largely disordered RuY electrode on a-Al2O3
functional: ML-DFT-r2SCAN
remark: a learned potential made the glass; this method failed a lab check
effective metal work function: 3.32 eV

CuBSe2 [P21/c], interstitial Na
functional: an ML model of the study of a defect (r2SCAN, against HSE06's band edges)
remark: further charges may be stable
ΔEf of the defect at midgap under optimal growth conditions for its formation: 2.03 eV

NbTaCuBa3O9 [P3m1, #156]
functional: ML-DFT-r2SCAN
electronic contribution to the dielectric constant from r2SCAN: 5.09

Ca3BTe2As3S8 [P1, #1]
functional: ML-r2SCAN+rVV10
effective hole mass: 1.64 m₀

barium germanate/potassium niobate heterostructure on a (001) BaSnO3 substrate
functional: an ML model of a dielectric-dependent hybrid + spin-orbit coupling
remark: this method failed a lab check
ΔEv (BaGeO3 relative to KNbO3): 0.06 eV

Pd2SrHfAs2 [P-3m1, #164], (01-11) surface
functional: ML-DFT-r2SCAN
work function: 3.54 eV

Pd2La3 [C2/m, #12]
functional: ML-DFT-r2SCAN
formation energy per atom: -0.65 eV/atom

Zn2HgSe3 [Cmc21, #36]
functional: ML-DFT-r2SCAN
remark: without LO-TO splitting
maximum zone-center phonon frequency (no LO-TO splitting): 221 cm-1

WPt4PdSn [C2/m, #12]
functional: ML-DFT-r2SCAN
formation energy per atom: -0.30 eV/atom

NdAgTiO4 [P4/nmm], Ag and Nd on each other's sites, charge: 0
functional: ML-DFT-r2SCAN
total energy change on exchanging the positions of two nearby atoms: 1.37 eV

Al2CS [I-42d, #122], Ti substituting for Al
functional: an ML model of the study of a defect (r2SCAN, against HSE06's band edges)
remark: further charges may be stable
ΔEf of the defect at midgap under optimal growth conditions for its formation: 1.97 eV

Y3Hf electrode on a-HfSiO4
functional: ML-DFT-r2SCAN
remark: a learned potential made the glass; this method failed a lab check
effective metal work function: 3.70 eV